Values estimated by a neural network for real and hypothetical materials (not calculations).

Crystal, Symmetry, Theory, Interband imaginary permittivity ε″ at 3 eV
La₃Al₉Ga₆Ag₃Pb, "R3m, No. 160", ML-r2SCAN meta-GGA, 19
Ba₅Cr₈Ag₁₂As₁₅, "P4/mmm, No. 123", ML-r2SCAN meta-GGA, 12
ordered Mg₂Si₀.₅Ge₀.₅, "Immm, No. 71", ML-r2SCAN meta-GGA, 28
YSeS, "P4/nmm, No. 129", ML-r2SCAN meta-GGA, 2.3
Y₃Ta₄InSn₁₂Rh₃, "Pmm2, No. 25", ML-r2SCAN meta-GGA, 18
CaHfZn₂, "Pnma, No. 62", ML-r2SCAN meta-GGA, 10
Y6Zn5In, Immm, ML-r2SCAN meta-GGA, 14
Ta₇In₃As₃Se₃S₆, "P3m1, No. 156", ML-r²SCAN+rVV10, 11
SrCaAg₃, "Cmcm, No. 63", ML-r2SCAN meta-GGA, 3.3
P₂CuAs₃Pt₄, "P4̄m2, No. 115", ML-r2SCAN meta-GGA, 15
Ti₅WB₉, "Cmcm, No. 63", ML-r2SCAN meta-GGA, 15
Y₆AsTe₂Se₃, "C2/m, No. 12", ML-r²SCAN+rVV10, 3.1
LiMg2Pt5, I4/mmm, ML-r2SCAN meta-GGA, 12
Nb₅Co₃, "R3̄m, No. 166", ML-r2SCAN meta-GGA, 23
ordered GeMoAs₀.₇₅P₀.₂₅, "P2/m, No. 10", ML-r2SCAN meta-GGA, 23
BaCu₃Sn₂, "Cmcm, No. 63", ML-r2SCAN meta-GGA, 12